Surrogate-model predictions (not calculations):

* orthorhombic Ca₁₈Y₃AlBr₆O₄₂ (No. 36): ML-DD-r²SCANH with spin-orbit coupling estimated electronic band gap 5.12 eV
* Fe (110) bonded to polar orthorhombic hafnia-type HfO₂ (100): ML-r²SCAN+rVV10 with HSE06 band edges Schottky barrier Φn 1.93 eV
* orthorhombic Rb₄Cu₂HgO₄ (No. 55): ML-r²SCAN+U+rVV10 effective mass of electrons 1.35 m_0
* AlNbO₄ (110) (C2/m)/Sb₂S₃ (100) (Pnma) heterostructure: ML-r²SCAN+rVV10 with HSE06 band edges valence-band edge of AlNbO₄ above that of Sb₂S₃ -2.21 eV
* monoclinic RbTaOBr₂Cl₂ (No. 5), point defect V(Ta)×, Ta-rich growth conditions: ML-r²SCAN+rVV10 defect formation enthalpy ΔHf 11.93 eV
* a-Si₂₉.₇Al₇O₅₀.₇N₁₂.₇: ML-DFT-r2SCAN (remark: a learned potential made the glass) formation energy per atom (ΔEf) -2.49 eV atom⁻¹
* Mo2Te3 (P63/mmc): ML-r²SCAN+rVV10 shear elastic modulus 30.0 GPa
* MgTi₂O₅ (001) (Cmcm)/MgF₂ (110) (P4₂/mnm) heterostructure: ML-r²SCAN+rVV10 with HSE06 band edges valence-band edge of MgTi₂O₅ above that of MgF₂ 3.05 eV